Surrogate-model predictions

estimated r²SCAN+rVV10 predicts that cubic magnesium aluminate (110) covered by orthorhombic nickel ferrite (100) [spinel (110)] has a work of separation of 4.58 J/m2.

estimated r²SCAN+rVV10 predicts that monoclinic Ba2ZnO3 (001) covered by full-Heusler Co2MnSn (110) (remark: this method failed a lab check: work of separation) has a work of separation of 1.31 J/m2.

estimated r²SCAN+rVV10 predicts that orthorhombic cadmium diphosphide (100) covered by CrSi2-type niobium digermanide (10-11) (remark: this method failed a lab check: work of separation) has a work of separation of 1.31 J/m2.

estimated r²SCAN+rVV10 predicts that Cu3Au-type NbIr3 (111) covered by CuAu-I-type platinum manganese (101) has a work of separation of 4.79 J/m2.

estimated r²SCAN+rVV10 predicts that Pm-3m HfIr3(111) on P-62m Pd2Si(0001) has a work of separation of 3.96 J/m2.

estimated r²SCAN+rVV10 gives orthorhombic Cu3Sn (100) covered by monoclinic tantalum diantimonide (001) a work of separation of 2.35 J/m2.

estimated r²SCAN+rVV10 predicts that magnesium oxide (110) (rock salt type) with an iron (110) overlayer (remark: this method failed a lab check: a work of adhesion's change between two substrates) has a work of separation of 2.11 J/m2.

estimated r²SCAN+rVV10 predicts that I4/mmm Ba2ZrO4(001) on R-3m CuGaO2(01-12) has a work of separation of 1.02 J/m2.

estimated r²SCAN+rVV10 gives body-centered cubic tungsten (100) covered by hexagonal LaGa2 (10-12) a work of separation of 4 J/m2.

estimated r²SCAN+rVV10 predicts that Fm-3m Au(110) on P-4m2 HgCdTe2(112) [zincblende (110)] (remark: this method failed a lab check: work of separation) has a work of separation of 1.08 J/m2.

estimated r²SCAN+rVV10 predicts that cubic LaPd3 (100) covered by body-centered cubic lithium (100) has a work of separation of 2.71 J/m2.

estimated r²SCAN+rVV10 gives cubic ZrRu (110) covered by hexagonal Zr5Ge3 (10-10) a work of separation of 4.02 J/m2.

estimated r²SCAN+rVV10 predicts that Pt(001) on BeO(11−20) (wurtzite structure) (remark: this method failed a lab check: a work of adhesion's change between two substrates) has a work of separation of 0.82 J/m2.

estimated r²SCAN+rVV10 gives P63/mmc Hf(10-10) on F-43m ZnTe(100) (remark: this method failed a lab check: work of separation) a work of separation of 1.97 J/m2.

estimated r²SCAN+rVV10 predicts that lanthanum indate (010) (orthorhombic perovskite type) with a rhodium (111) overlayer (remark: this method failed a lab check: a work of adhesion's change between two substrates) has a work of separation of 2.17 J/m2.

estimated r²SCAN+rVV10 predicts that cubic Cu3Au (110) covered by hexagonal NdGa2 (0001) has a work of separation of 2.94 J/m2.

estimated r²SCAN+rVV10 gives titanium carbide (110) (rock salt type) with a beryllium (0001) overlayer (remark: this method has passed no lab check, and failed one on pairs that react) a work of separation of 4.54 J/m2.

estimated r²SCAN+rVV10 gives tin dioxide (100) (rutile type) with a zirconium (0001) overlayer (remark: this method failed a lab check: a work of adhesion's change between two substrates) a work of separation of 5.53 J/m2.

estimated r²SCAN+rVV10 gives α-SrBr2 (100) covered by orthorhombic Sr2PdO3 (001) a work of separation of 0.59 J/m2.

estimated r²SCAN+rVV10 gives alumina (11−20) (corundum structure) with a magnesium (0001) overlayer (remark: this method failed a lab check: a work of adhesion's change between two substrates) a work of separation of 1.12 J/m2.

estimated r²SCAN+rVV10 predicts that hexagonal BaAgP (0001) covered by rutile-type ruthenium dioxide (100) (remark: this method failed a lab check: work of separation) has a work of separation of 1.38 J/m2.

estimated r²SCAN+rVV10 gives tetragonal dimolybdenum nitride (001) covered by 3C-Ag (111) a work of separation of 2.25 J/m2.

estimated r²SCAN+rVV10 predicts that Im-3m Nb(110) on Fm-3m Au(111) has a work of separation of 3.78 J/m2.

estimated r²SCAN+rVV10 gives orthorhombic cobalt monoboride (001) covered by bct indium (110) a work of separation of 2.64 J/m2.

estimated r²SCAN+rVV10 predicts that hexagonal close-packed osmium (0001) covered by face-centered cubic aluminum (100) has a work of separation of 4.45 J/m2.

estimated r²SCAN+rVV10 predicts that Sr(001) on CoSi(110) (FeSi structure) (remark: this method has passed no lab check, and failed one on pairs that react) has a work of separation of 1.94 J/m2.

estimated r²SCAN+rVV10 predicts that trigonal titanium diselenide (0001) covered by cubic actinium dihydride (111) has a work of separation of 1.54 J/m2.

estimated r²SCAN+rVV10 predicts that Fm-3m Rh2P(111) on P63/mmc InSe(0001) (remark: this method failed a lab check: work of separation) has a work of separation of 1.08 J/m2.

estimated r²SCAN+rVV10 gives tetragonal PdHg (101) covered by cubic TmMg (100) a work of separation of 2.94 J/m2.

estimated r²SCAN+rVV10 predicts that matlockite-type calcium hydride bromide (001) covered by cubic hafnium carbide (100) (remark: this method failed a lab check: work of separation) has a work of separation of 0.27 J/m2.

estimated r²SCAN+rVV10 predicts that L12 ScRh3 (111) covered by hexagonal magnesium diboride (0001) has a work of separation of 5.04 J/m2.

estimated r²SCAN+rVV10 predicts that silicon carbide (11−20) (4H structure) with a ruthenium aluminide (110) overlayer (remark: this method failed its lab check) has a work of separation of 3.56 J/m2.